Estimated by a model fitted to DFT

SiS2 (010) [Ibam] on top of LiF (100) [Fm-3m]
functional: surrogate r2SCAN+rVV10
W_sep: 0.21 J/m²

BaMoO3 (100) [Pm-3m] on top of BaTiO3 (100) [P4mm]
functional: surrogate r2SCAN+rVV10
remark: this method failed a lab check: work of separation
W_sep: 2.95 J/m²